compound  space group  functional  average phonon wavenumber [cm-1]
La2NSF  C2/m  ML-r2SCAN  223
Hf3Mg29O40Pb4Ti  P-1, #2  ML-r2SCAN  354
Fe6MoNiO20W3  Imm2, #44  ML-r²SCAN+U  366
Ba2Cr2NP2  Pmmm, #47  ML-r²SCAN+rVV10  226
Na5CaTaP4  Cc  ML-r2SCAN  184
CNiO5  P1, #1  ML-r²SCAN+U+rVV10  506
O5SeV  Cm, #8  ML-r²SCAN+U+rVV10  423
Ge2HfSc  Amm2, #38  ML-r2SCAN  171
Mg3O23Ru4V4Zn2  P-1, #2  ML-r²SCAN+U  392
ordered In2CuBr0.75Cl2.25  C2/m, #12  ML-r²SCAN+rVV10  107
Al4Cu  Ccce, #68  ML-r2SCAN  217
BaCu2Se2  I4/mmm  ML-r2SCAN  104